Surrogate-model predictions

CrB4(001) on top of V3B2(100) | ML-predicted r2SCAN+rVV10 | W_sep: 5.7 J m-2
LiGa(110) on top of Ga4GeO8(001) | ML-predicted r2SCAN+rVV10 (remark: this method failed a lab check: work of separation) | W_sep: 1.8 J m-2
LaPt2(100) on top of Sr2Sn(001) | ML-predicted r2SCAN+rVV10 (remark: this method failed a lab check: work of separation) | W_sep: 1.7 J m-2
Na(110) on MgWO4(010) (wolframite structure) | ML-predicted r2SCAN+rVV10 (remark: this method failed a lab check: a work of adhesion's change between two substrates) | W_sep: 0.6 J m-2
Ta2GaC(0001) on top of TiSi2(010) [Cmcm] | ML-predicted r2SCAN+rVV10 | W_sep: 4.6 J m-2
IrO2(100) on top of BaAg2(112) | ML-predicted r2SCAN+rVV10 | W_sep: 2.7 J m-2
P63/mmc Ta2GaC(0001) on P4/mmm NbRu(111) | ML-predicted r2SCAN+rVV10 | W_sep: 5.2 J m-2
ThTe(100) on top of Zr5Te4(110) | ML-predicted r2SCAN+rVV10 | W_sep: 2.2 J m-2
Pb(110) on top of YB6(110) | ML-predicted r2SCAN+rVV10 | W_sep: 1.3 J m-2
Ni3N(0001) on top of Pa(101) | ML-predicted r2SCAN+rVV10 | W_sep: 6.5 J m-2
Cd(10-10) on top of AlN(0001)A | ML-predicted r2SCAN+rVV10 (remark: this method failed a lab check: work of separation) | W_sep: 2 J m-2
trigonal SiO2(01-11) on top of GaPO4(10-12) | ML-predicted r2SCAN+rVV10 | W_sep: 1.9 J m-2